Estimates for ideal, clean interfaces

cubic C(111) on NiCl₂(0001) | estimated r²SCAN+rVV10 | W_sep: 0.46 J/m^2